Learned estimates of DFT results for real and hypothetical materials (not calculations)

With ML-r2SCAN, we obtain for a dilute Pd solute in Mo (P63/mmc) a solution enthalpy referenced to the pure solute element of 0.55 eV.